At the ML-r2SCAN+rVV10 with HSE06 band edges level, Ir(100)/ML ZrS2 (remark: this method failed a lab check) shows an n-type Schottky barrier height of 0.75 eV.

According to ML-r2SCAN meta-GGA, amorphous Fe42Y33Co25 (remark: a learned potential made the glass) has a gravimetric density of 6.19 g/cm^3.

According to ML-r2SCAN meta-GGA, the (10-11) surface of CdCo2O4 (R-3) has an E_vac − E_VBM of 4.74 eV.

At the ML-HSE06+SOC level, InP/In0.5625Al0.1875Ga0.25As on InP(110) (remark: this method failed a lab check) shows a band offset VBM(first layer) − VBM(second layer) of -0.36 eV.

According to ML-r2SCAN+rVV10, HfGeCl6 (P-31c) has a formation energy of -1.73 eV atom⁻¹.

According to ML-r2SCAN meta-GGA, amorphous Fe55Co19Nb13B13 (remark: a learned potential made the glass) has a formation energy of 0.05 eV atom⁻¹.

At the ML-r2SCAN meta-GGA level, GeP2S6 (R3) shows a K_0 of 21.7 GPa.

According to ML-r2SCAN meta-GGA, LaTiCd3 (P21/m) has a K_0 of 60 GPa.

According to ML-r2SCAN+rVV10, amorphous (TiO2)0.58(Al2O3)0.235(GeO2)0.185 (remark: a learned potential made the glass) has an elastic modulus of 125 GPa.

At the ML-r2SCAN+rVV10 with HSE06 band edges level, TiO2-terminated SrTiO3(001) with a Pd(111) overlayer shows an n-type Schottky barrier height of 0.79 eV.

According to an ML model of a dielectric-dependent hybrid+SOC, the SrZrxSn1−xO3 (x = 0.75)/Ba0.5Ca0.5Zr0.25Hf0.75O3 heterojunction grown on LaInO3(001) (remark: this method failed a lab check) has a band offset CBM(second layer) − CBM(first layer) of -0.28 eV.

According to ML-HSE06 hybrid DFT, a substitutional C impurity at the N site (C(N)) in MgBe3GeN4 (P3m1) (remark: further charges may be stable) has a (0/-1) level relative to the valence band maximum of 0.80 eV.